# A fitted model's guesses for known or invented materials

ML-r2SCAN run on Ca2Ti2Ga4Ir5 [Pca21] (remark: probably metallic, and in good metals electrons carry most of the heat) finished: minimal lattice thermal conductivity (k_min) = 0.776 W/(m K)
ML-r2SCAN run on CaSc4Te8 [C2/m, #12] finished: minimal lattice thermal conductivity (k_min) = 0.382 W/(m K)
ML-r2SCAN run on Sc2Hf2Cu3 [R-3m, #166] (remark: probably metallic, and in good metals electrons carry most of the heat) finished: minimal lattice thermal conductivity (k_min) = 0.705 W/(m K)
ML-r2SCAN run on potassium pentafluoroantimonate(III) [P212121, #19] finished: minimal lattice thermal conductivity (k_min) = 0.561 W/(m K)
ML-r2SCAN run on MgPdCu [P3, #143] (remark: probably metallic, and in good metals electrons carry most of the heat) finished: minimal lattice thermal conductivity (k_min) = 0.86 W/(m K)
ML-r2SCAN run on CaTeSeO7 [I4/mcm] finished: minimal lattice thermal conductivity (k_min) = 1.13 W/(m K)
ML-r2SCAN run on Ta3Ti2V15Cr2S12 [C2/m, #12] (remark: probably metallic, and in good metals electrons carry most of the heat) finished: minimal lattice thermal conductivity (k_min) = 1.25 W/(m K)
ML-r2SCAN run on ordered Hf0.5Zr0.5Co2 [F-43m, #216] (remark: probably metallic, and in good metals electrons carry most of the heat) finished: minimal lattice thermal conductivity (k_min) = 1.07 W/(m K)
ML-r²SCAN+rVV10 run on Ga2Nb3HS6 [P-3c1, #165] finished: minimal lattice thermal conductivity (k_min) = 0.723 W/(m K)
ML-r2SCAN run on K3Li2B2Te5Se5 [P1, #1] finished: minimal lattice thermal conductivity (k_min) = 0.330 W/(m K)
ML-r2SCAN run on NbVCrMo2Pt4 [C2, #5] (remark: probably metallic, and in good metals electrons carry most of the heat) finished: minimal lattice thermal conductivity (k_min) = 1.01 W/(m K)
ML-r²SCAN+rVV10 run on Cs4NaYTe4 [I222, #23] finished: minimal lattice thermal conductivity (k_min) = 0.200 W/(m K)
ML-r2SCAN run on Nb5Bi4Zn [P4/mmm] (remark: probably metallic, and in good metals electrons carry most of the heat) finished: minimal lattice thermal conductivity (k_min) = 0.461 W/(m K)
ML-r²SCAN+rVV10 run on In7Te10 [R32] finished: minimal lattice thermal conductivity (k_min) = 0.279 W/(m K)
ML-r2SCAN run on FeCuF [P4/nmm, #129] (remark: probably metallic, and in good metals electrons carry most of the heat) finished: minimal lattice thermal conductivity (k_min) = 1.00 W/(m K)
ML-r2SCAN run on KScH2As2O8 [C2/c, #15] finished: minimal lattice thermal conductivity (k_min) = 1.06 W/(m K)
ML-r2SCAN run on TaW3Si4 [Pmm2, #25] (remark: probably metallic, and in good metals electrons carry most of the heat) finished: minimal lattice thermal conductivity (k_min) = 1.19 W/(m K)
ML-r2SCAN run on NbMo7 [Immm, #71] (remark: probably metallic, and in good metals electrons carry most of the heat) finished: minimal lattice thermal conductivity (k_min) = 1.18 W/(m K)
ML-r2SCAN run on ScMgCo2 [P4/mmm] (remark: probably metallic, and in good metals electrons carry most of the heat) finished: minimal lattice thermal conductivity (k_min) = 1.12 W/(m K)
ML-r²SCAN+rVV10 run on RbTbCdO3 [Cmcm, #63] finished: minimal lattice thermal conductivity (k_min) = 0.702 W/(m K)
ML-r2SCAN run on Na2NiIrZn6 [C2, #5] (remark: probably metallic, and in good metals electrons carry most of the heat) finished: minimal lattice thermal conductivity (k_min) = 0.605 W/(m K)
ML-r2SCAN run on PtIn6Si2O9 [Fm-3m, #225] finished: minimal lattice thermal conductivity (k_min) = 1.15 W/(m K)
ML-r2SCAN run on Lu2ZnS [Cmcm, #63] (remark: probably metallic, and in good metals electrons carry most of the heat) finished: minimal lattice thermal conductivity (k_min) = 0.652 W/(m K)
ML-r2SCAN run on Zr2TaNbCo2 [Cm, #8] (remark: probably metallic, and in good metals electrons carry most of the heat) finished: minimal lattice thermal conductivity (k_min) = 0.769 W/(m K)
ML-r2SCAN run on BaSrAu2Sn [I-4m2, #119] (remark: probably metallic, and in good metals electrons carry most of the heat) finished: minimal lattice thermal conductivity (k_min) = 0.333 W/(m K)
ML-r2SCAN run on BaCa2Y2Cu2PtO10 [Cm, #8] finished: minimal lattice thermal conductivity (k_min) = 1.14 W/(m K)
ML-r²SCAN+rVV10 run on (C2H6OS)(CHCl3) [Cc, #9] finished: minimal lattice thermal conductivity (k_min) = 0.627 W/(m K)
ML-r2SCAN run on La2IrGaGe4 [Amm2, #38] (remark: probably metallic, and in good metals electrons carry most of the heat) finished: minimal lattice thermal conductivity (k_min) = 0.637 W/(m K)
ML-r2SCAN run on CaYIr2Ga [Imm2, #44] (remark: probably metallic, and in good metals electrons carry most of the heat) finished: minimal lattice thermal conductivity (k_min) = 0.647 W/(m K)
ML-r²SCAN+rVV10 run on SrInBi2 [C2/c, #15] (remark: probably metallic, and in good metals electrons carry most of the heat) finished: minimal lattice thermal conductivity (k_min) = 0.293 W/(m K)
ML-r2SCAN run on KBa2Cu3S5 [Pmn21, #31] finished: minimal lattice thermal conductivity (k_min) = 0.575 W/(m K)
ML-r2SCAN run on ThNaPO [P4/nmm] finished: minimal lattice thermal conductivity (k_min) = 0.741 W/(m K)